Surrogate-model predictions for real and hypothetical materials (not simulated directly)

* BiCuBaP (space group P4/nmm, no. 129): ML-r²SCAN room-temperature resistivity 30.9 micro-ohm cm
* LiMg3Sb3 (space group P21/m): ML-PBEsol room-temperature resistivity 80 micro-ohm cm